# Neural-network predictions for real and hypothetical materials (not calculations)

We ran ML-r²SCAN+rVV10 on La4As2O9 in Pbcn and found that its m$_e$* is 1.93 mₑ.
We ran ML-r²SCAN on Ni$_{15}$Rh$_{12}$W$_5$ in Cmmm and found that its estimated E$_g$ is 0.00 eV.
We ran ML-HSEsol on Al$_7$B$_2$AsP$_8$ in P6$_3$mc (remark: without LO-TO splitting) and found that its highest-frequency Γ mode without LO–TO splitting is 665 cm-1.
When CaSmGa3O7 in Cmm2 is calculated with an ML model of an optimally tuned hybrid with spin-orbit coupling (remark: 4f levels left out), the estimated E$_g$ is 6.09 eV.
We ran ML-r²SCAN on BaY$_2$O$_4$ in Fd$\bar{3}$m and found that its ε$_{inf}$ is 3.64.
When V$_5$O$_7$ in Cm is calculated with ML-PBEsol+U (remark: without LO-TO splitting), the highest-frequency Γ mode without LO–TO splitting is 637 cm-1.
When YbCu$_2$In$_5$ in Immm is calculated with ML-r²SCAN, the rigidity modulus is 29.7 GPa.
When a neutral ruthenium-site vacancy in Mn$_2$GeRu$_2$Au in P4/nbm (Ru-rich) is calculated with ML-r²SCAN, the formation energy is 0.88 eV.
We ran ML-r²SCAN on Sr$_2$Au$_3$Zn$_4$Si$_2$ in Cmmm and found that its ΔE$_f$ is -0.45 eV/atom.
When the (110) surface of C8H14N2O9Ca in C2/c (from the bulk band edges) is calculated with ML-r²SCAN+rVV10, the ionisation energy is 6.55 eV.
When the In$_{0.1875}$Ga$_{0.8125}$As$_{0.0625}$Sb$_{0.9375}$/ZnTe interface (substrate: AlAs$_{0.4375}$Sb$_{0.5625}$(001)) is calculated with ML-HSE06 with spin–orbit coupling (remark: this method failed a lab check), the band offset VBM(first layer) − VBM(second layer) is 0.82 eV.
We ran ML-r²SCAN on a neutral Si vacancy in Zr3Si2 in P4/mbm (Si-rich) and found that its formation energy is 3.59 eV.
When amorphous Si92B8 oxynitride with 16% N is calculated with ML-r²SCAN+rVV10 (remark: a learned potential made the glass), the formation energy per atom (E$_{form}$) is -2.57 eV/atom.
We ran ML-r²SCAN on the crystalline Mo$_3$NbN$_4$/HfSiO$_4$ interface, with 7 interfacial O atoms per nm² (remark: a learned potential made the glass; this method failed a lab check) and found that its effective work function of the metal on the dielectric is 5.70 eV.
We ran ML-r²SCAN+rVV10 on TlAsS2 in P21/c and found that its rigidity modulus is 9.8 GPa.
We ran ML-r²SCAN+rVV10 with HSE06 band edges on ML WSSe (Se side down) in contact with Ti$_3$C$_2$Cl$_2$ (remark: this method failed a lab check) and found that its n-type Schottky barrier height is 1.35 eV.
When the hydrogen interstitial in SnI$_2$ in P6$_3$/m is calculated with an ML model of the study of a defect (r²SCAN+rVV10, against HSE06's band edges) (remark: further charges may be stable), the defect formation energy at mid-gap under the most favorable growth conditions is 1.64 eV.
We ran ML-GGA-PBEsol on MgNb7O12 in R3 and found that its ΔE$_f$ is -2.50 eV/atom.
When I4/mmm Bi$_2$O$_2$Te(103) covered by P2$_1$/m ZrTe$_3$(10$\bar{1}$) is calculated with ML-r²SCAN+rVV10 with HSE06 band edges (remark: this method failed a lab check), the n-type Schottky barrier height is -0.30 eV.
When monolayer PdSe2 on ZrC(100) is calculated with ML-r²SCAN+rVV10 with HSE06 band edges (remark: this method failed a lab check), the n-type Schottky barrier height is 0.86 eV.
When Te$_{0.34}$Sn$_{0.31}$Se$_{0.23}$Si$_{0.09}$Sb$_{0.03}$ glass is calculated with ML-r²SCAN+D3 (remark: a learned potential made the glass), the formation energy per atom (ΔE$_f$) is -0.17 eV/atom.
We ran ML-r²SCAN with HSE06's shift on amorphous Hf59Si16Zr15Ti10 oxide (remark: a learned potential made the glass; this method failed a lab check) and found that its estimated Tauc-plot optical bandgap is 4.48 eV.
When the InAsP (37.5% P)/Hg$_{0.6875}$Cd$_{0.1875}$Mg$_{0.125}$S$_{0.875}$Se$_{0.125}$ interface (substrate: InAs$_{0.625}$P$_{0.375}$(110)) is calculated with ML-HSE06 with spin–orbit coupling (remark: this method failed a lab check), the band offset CBM(second layer) − CBM(first layer) is -0.42 eV.
We ran ML-r²SCAN+rVV10 on Mg$_{0.89}$Zn$_{0.11}$O$_x$ glass (remark: a learned potential made the glass) and found that its formation energy per atom (E$_{form}$) is -2.65 eV/atom.